Estimates from a network trained on simulations for real and hypothetical materials (not first-principles results)

Ta3Hf (C2/m)
functional: ML-r2SCAN
formation energy: 0.08 eV per atom

Sc2GeP (Cmcm)
functional: ML-r2SCAN+rVV10
formation energy: -1.30 eV per atom

Bi2PdZr6 (P1)
functional: ML-r2SCAN
formation energy: -0.43 eV per atom

Al5Cu7B3 (Pmma)
functional: ML-r2SCAN
formation energy: -0.14 eV per atom

Ca6AlFe3O12 (P1)
functional: ML-HSE06
formation energy: -2.63 eV per atom

Y3Cu3Sn4GeRh2 (P1)
functional: ML-r2SCAN
formation energy: -0.63 eV per atom

Cu3Bi4BaO12 (I-42m)
functional: ML-r2SCAN+U
formation energy: -1.22 eV per atom

Cu3TiTe3I (R3m)
functional: ML-r2SCAN+rVV10
formation energy: -0.40 eV per atom

Mg3Mn2Y3 (Pmmm)
functional: ML-r2SCAN
formation energy: 0.00 eV per atom

InBe2LiSe4 (I-4)
functional: ML-HSE06+D3
formation energy: -0.92 eV per atom

Al3CoZr3Ge2 (P-62m)
functional: ML-r2SCAN
formation energy: -0.69 eV per atom

Pb4Ag2Ba (C2/m)
functional: ML-r2SCAN
formation energy: -0.21 eV per atom